According to ML-r2SCAN+rVV10, La$_2$Pb$_2$S$_5$ [P23] has a mean electron effective mass of 1.79 m_e.
According to ML-r2SCAN+rVV10, amorphous Si96Al4 oxide (remark: a learned potential made the glass) has a Young's modulus of 69 GPa.
According to ML-r2SCAN, Au$_8$Ni [I4/mmm] has a plasma frequency of 6.05 eV.
At the ML-r2SCAN level, the NiSc–a-SiO$_2$ interface (remark: a learned potential made the glass) shows a unrelaxed work of separation of 2.37 J/m².
At the ML-r2SCAN+rVV10 level, K2SrBeBr6 [R3] shows a predicted band gap of 4.95 eV.
At the ML-r2SCAN level, In4S5 [Fm-3c] shows a predicted band gap of 0.00 eV.
At the ML-r2SCAN level, Ga$_{16}$Mn$_5$Mo$_4$Ru$_{15}$ [P4/mmm] shows a bulk modulus of 202 GPa.
At the ML-r2SCAN+rVV10 level, S-Lu-Si glass (19 at.% Lu and 4 at.% Si, balance S) (remark: a learned potential made the glass) shows a density of 3.98 g/cm³.
At the ML-r2SCAN level, MgSn$_2$Y$_3$ [I4/m] shows a plasma frequency of 2.18 eV.
According to ML-r2SCAN+rVV10 with HSE06 band edges, Fd-3m LaPt2(100) on P4/nmm PrOI(001) (remark: this method failed a lab check; 4f levels left out) has an electron barrier of 0.96 eV.
At the ML-r2SCAN+rVV10 level, a neutral missing S atom (V$_\text{S}$) in Al$_2$Li$_2$MgS$_5$ [P2$_1$] (sulfur chemical potential at its upper limit) shows a formation energy of 4.06 eV.
According to ML-r2SCAN+D3, amorphous S25Sb13Se62 (remark: a learned potential made the glass) has a formation energy of 0.02 eV/atom.